amorphous Sb27Se48S25 by ML-r2SCAN meta-GGA (remark: a learned potential made the glass) → static k value 19.0
Cs₂ZrAg₂Po₄ (C222, No. 21) by ML-r2SCAN+rVV10 → isotropic average of the lattice thermal conductivity tensor at 300 K without isotopic disorder (phonon Boltzmann equation, r2SCAN meta-GGA) 0.52 W/mK
FePdSb4 (P21/c), (012) surface by ML-RPBE → RPBE adsorption energy of OH 0.20 eV
SrSc2O4 (C2/c), (001) surface by ML-r2SCAN+U → valence band maximum below the vacuum level 5.50 eV